Estimates for ideal, clean interfaces

Q: What does estimated r2SCAN+rVV10 give for the TiRe(110)/Na3As(10-10) interface (remark: this method failed a lab check: work of separation)?
A: The ideal work of separation is 1.4 J/m^2.

Q: What does estimated r2SCAN+rVV10 give for the WN(0001)/NbTe2(20-1) interface?
A: The ideal work of separation is 1.9 J/m^2.

Q: What does estimated r2SCAN+rVV10 give for the FeAl6(001)/tetragonal ZrO2(101) interface (remark: this method failed a lab check: work of separation)?
A: The ideal work of separation is 1.4 J/m^2.

Q: What does estimated r2SCAN+rVV10 give for the Pd(111)/ScN(001) interface (remark: this method failed its lab check)?
A: The ideal work of separation is 2.2 J/m^2.

Task: estimate the estimated r2SCAN+rVV10 result for the LaPb3(110)/rhombohedral Al2O3(01-12) interface (remark: this method failed a lab check: work of separation).
Answer: ideal work of separation 0.9 J/m^2

Q: What does estimated r2SCAN+rVV10 give for I-42d CdSnAs2(100) on P-4m2 AlInAs2(001) [zincblende (100)]?
A: The ideal work of separation is 0.6 J/m^2.

Q: What does estimated r2SCAN+rVV10 give for the TiGe2(010)/Ca2ZnN2(001) interface (remark: this method failed a lab check: work of separation)?
A: The ideal work of separation is 0.9 J/m^2.

Task: estimate the estimated r2SCAN+rVV10 result for Pm-3m ScAl3(100) on P-3m1 CaMg2Bi2(0001) (remark: this method failed a lab check: work of separation).
Answer: ideal work of separation 1.1 J/m^2

Q: What does estimated r2SCAN+rVV10 give for Cmcm TlI(001) on F-43m LiZnP(110)?
A: The ideal work of separation is 0.6 J/m^2.

Q: What does estimated r2SCAN+rVV10 give for the YMg(111)/MgAu(111) interface?
A: The ideal work of separation is 2.9 J/m^2.

Task: estimate the estimated r2SCAN+rVV10 result for Fm-3m Ag(110) on Pm-3m ScPd3(111).
Answer: ideal work of separation 2.4 J/m^2

Task: estimate the estimated r2SCAN+rVV10 result for the Cu3Al(021)/KTbS2(0001) interface (remark: this method failed a lab check: work of separation).
Answer: ideal work of separation 0.4 J/m^2

Task: estimate the estimated r2SCAN+rVV10 result for the VTc(110)/Ti(10-10) interface.
Answer: ideal work of separation 4.9 J/m^2

Task: estimate the estimated r2SCAN+rVV10 result for the HoTl(100)/Th(110) interface.
Answer: ideal work of separation 2.4 J/m^2

Task: estimate the estimated r2SCAN+rVV10 result for Fm-3m HgPo(100) on Pm-3m VTc(110).
Answer: ideal work of separation 2.5 J/m^2

Task: estimate the estimated r2SCAN+rVV10 result for Pm-3m Ti3AlC(110) on C2/m Ni3Sn4(001).
Answer: ideal work of separation 3.6 J/m^2

Task: estimate the estimated r2SCAN+rVV10 result for the Co2FeAl(100)/MgSe2(100) interface (remark: this method failed a lab check: work of separation).
Answer: ideal work of separation 2.1 J/m^2

Task: estimate the estimated r2SCAN+rVV10 result for the Ag(111)/W-terminated W2B(001) interface (remark: this method has passed no lab check, and failed one on pairs that react).
Answer: ideal work of separation 3.3 J/m^2

Q: What does estimated r2SCAN+rVV10 give for the Ti2AlC(0001)/CuBr(111)A interface (remark: this method failed a lab check: work of separation)?
A: The ideal work of separation is 2.5 J/m^2.

Task: estimate the estimated r2SCAN+rVV10 result for the LaMg2(111)/Y2C(0001) interface.
Answer: ideal work of separation 1.9 J/m^2

Q: What does estimated r2SCAN+rVV10 give for the Ru4Si3(001)/K(100) interface?
A: The ideal work of separation is 1.2 J/m^2.

Task: estimate the estimated r2SCAN+rVV10 result for the MoGe2(100)/Pd(111) interface.
Answer: ideal work of separation 3.7 J/m^2

Task: estimate the estimated r2SCAN+rVV10 result for the BaMoO3(100)/Cu2ZnSnSe4(100) interface (remark: this method failed a lab check: work of separation).
Answer: ideal work of separation 1.1 J/m^2

Q: What does estimated r2SCAN+rVV10 give for Fd-3m YIr2(111) on Ibam SiS2(100) (remark: this method failed a lab check: work of separation)?
A: The ideal work of separation is 1.6 J/m^2.

Q: What does estimated r2SCAN+rVV10 give for the PdCoO2(0001)/FeCo(110) interface?
A: The ideal work of separation is 4.8 J/m^2.

Q: What does estimated r2SCAN+rVV10 give for the Al(001)/Pb-terminated PbTiO3(100) interface (remark: this method failed a lab check: a work of adhesion's change between two substrates)?
A: The ideal work of separation is 0.7 J/m^2.

Task: estimate the estimated r2SCAN+rVV10 result for the AlB2(10-12)/Fe(110) interface.
Answer: ideal work of separation 4.2 J/m^2

Q: What does estimated r2SCAN+rVV10 give for the MoP(0001)/Ga(001) interface?
A: The ideal work of separation is 4 J/m^2.

Task: estimate the estimated r2SCAN+rVV10 result for the TaNi2(001)/CaPtO3(010) interface (remark: this method failed a lab check: work of separation).
Answer: ideal work of separation 3.4 J/m^2

Q: What does estimated r2SCAN+rVV10 give for the NiSb(10-10)/RuO2(110) interface?
A: The ideal work of separation is 1.1 J/m^2.

Q: What does estimated r2SCAN+rVV10 give for the ThSe(100)/WB2(10-12) interface?
A: The ideal work of separation is 2.5 J/m^2.

Q: What does estimated r2SCAN+rVV10 give for the VN(100)/KN3(001) interface (remark: this method failed a lab check: work of separation)?
A: The ideal work of separation is 0.7 J/m^2.